In place of calculations or measurements, all entries below give a machine-learned model's estimate of what the named method would yield. Some random noise has been added.

System: a vacancy whose nearest neighbours include three Se and one S in diamond-cubic Ge (Fd-3m); functional: surrogate HSE06; total binding energy (energy released on assembling the neutral cluster from isolated neutral defects): 8.5 eV.
The surrogate HSE06 functional places the binding energy (neutral defects, positive = bound) for a nearest-neighbor Pd_Zr–Hf_Zr pair in monoclinic zirconium dioxide (#14) at 0.6 eV.
Next is a substitutional N atom placed at the Y<sub>3</sub>Si<sub>5</sub> (AlB2 type with ordered vacancies)-on-Ge (100) interface (remark: an idealized interface), where surrogate r2SCAN puts the segregation energy (negative when the best interface site is more stable than a site inside the semiconductor) at -2.7 eV.
Based on surrogate HSE06, the total complex binding energy (summed formation energies of the neutral constituents minus that of the neutral cluster) for the ZnP3V complex in diamond-cubic Ge is estimated at 5.1 eV.
Evaluating the energy of segregation (dopant at the optimal interface site minus dopant in the semiconductor) for interstitial Pt at an interface site in the Cr<sub>3</sub>Ga (relaxed from COD 1524415)/Si (100) stack (remark: an idealized interface) with surrogate r2SCAN gives -3.1 eV.
Surrogate r2SCAN | Co (0001) on SiO<sub>2</sub> (0001) (quartz structure) with 13.0 atoms/nm² of N where the two meet (remark: not checked against measurements) | film-substrate work of separation (including relaxation, with the impurity remaining on the surface where it is more stable) | 0.02 J/m2
The surrogate HSE06 number for the binding energy of the complex for neutral pair from neutral constituents (positive = bound) of P on Cu's site next to Re on Cu's site in Cu2O (Pn-3m) is 2.8 eV.
Checked the surrogate HSE06 binding energy (positive if they attract) (between neutral defects) for a complex of a Na substitutional and C in an interstitial position in germanium (Ge) and got 2.85 eV.
For a system consisting of P occupying one Ge site at the buried interface of HfSi<sub>2</sub>-covered Ge (110) (remark: an idealized interface), the surrogate r2SCAN best-site segregation energy (interface minus semiconductor interior) is -1.5 eV.
